At the ML-r²SCAN level, HfAgSr2As5 in Cmc21, orthorhombic shows a density of states at the Fermi level of 0.165 per eV per atom.
At the ML-r²SCAN level, Nd3Al2Zn4 in C2/m shows a density of states at the Fermi level of 0.64 per eV per atom.
At the ML-r²SCAN level, EuGe2 in I41/amd, tetragonal shows a density of states at the Fermi level of 0.410 per eV per atom.
According to ML-r²SCAN, LaIrVF in Cm has a density of states at the Fermi level of 0.444 per eV per atom.
According to ML-r²SCAN, Rh6Cu4V5Mn2Ti4 in Pm-3m, cubic has a density of states at the Fermi level of 0.62 per eV per atom.
At the ML-r²SCAN level, Ti3GeN2 in Pmc21, orthorhombic shows a density of states at the Fermi level of 0.419 per eV per atom.
According to ML-r²SCAN, NbRu2Si in P4/mmm, tetragonal has a density of states at the Fermi level of 0.573 per eV per atom.
According to ML-r²SCAN, La2Cu4GaAl in P-3m1 has a density of states at the Fermi level of 0.73 per eV per atom.
According to ML-r²SCAN, ordered Hf1.5Zr4.5In1.5Ga0.5Fe in P4mm, tetragonal has a density of states at the Fermi level of 0.73 per eV per atom.
At the ML-r²SCAN level, Rb4CaAs5 in P4/mmm, tetragonal shows a density of states at the Fermi level of 0.371 per eV per atom.
According to ML-r2SCAN+rVV10, Bi2Y4PS in P2/m, monoclinic has a density of states at the Fermi level of 0.278 per eV per atom.
According to ML-r²SCAN, Sr3Mg2In3 in Cmcm has a density of states at the Fermi level of 0.69 per eV per atom.